All results below come from a machine-learned surrogate that estimates what the named method would give; none is a calculation or measurement. Some random noise has been added.

The ML-HSE06 data give the neutral-pair binding energy for substitutional Ba in the first coordination shell of a single Ni interstitial in Ge as 1.9 eV.
Going by ML-HSE06, the neutral binding energy (referenced to the two isolated neutral defects, positive if pairing is favoured) for the C_i defect in the first coordination shell of the Cr_Si substitutional defect in SiGe, ordered as zinc blende (the real alloy is random) should be about 2.15 eV.
What does ML-HSE06 give for the stepwise interstitial binding energy of the SV cluster in silicon with Zn at an interstitial site attached (remark: all defects neutral)? 4.58 eV.
ML-HSE06 puts the association energy (energy released on pairing, with all species neutral) for one Bi atom in place of a host Ge atom with the Au_i defect as its nearest neighbour in SiGe at about 1.0 eV.
The value we adopt for the ML-HSE06 stepwise interstitial binding energy of a single NV defect in Si (Fd-3m) with the Al_i defect attached (remark: all defects neutral) is about 5.2 eV.
For the 1NN complex of one Hf atom in place of a host Ge atom with the vanadium interstitial in SiGe (F-43m) (remark: all defects neutral), the defect-defect binding energy expected from ML-HSE06 is 1.31 eV.
